According to ML-HSE06, glassy Si₃₂Te₅₁Se₁₇ (remark: a learned potential made the glass) has an estimated bandgap without tail states of 1.98 eV.

According to ML-r2SCAN on a learned potential's paths, O vacancy (V_O) diffusion in Sr₃GeO (Pm-3m) (ion charge: -2, path: the easiest) has a migration energy ΔE_m of 3.67 eV.